Output of a DFT surrogate for materials that may not exist

ML-HSE06 gives a (032)-oriented surface of FGdMoO4 (P-1) (from the bulk band edges) a VBM depth below vacuum of 9.24 eV.
ML-r²SCAN+rVV10 with HSE06 band edges predicts that the vanadium diselenide/1L-GaS junction (remark: this method failed a lab check) has an n-type SBH of 1.58 eV.
ML-r2SCAN predicts that Sb2Sc3Te (P-3m1) has a bulk resistivity at room temperature of 22.8 μΩ·cm.
ML-r²SCAN with HSE06 band edges gives NbRh on Ga2AsSb(001) (remark: this method failed a lab check) an n-type SBH of 0.12 eV.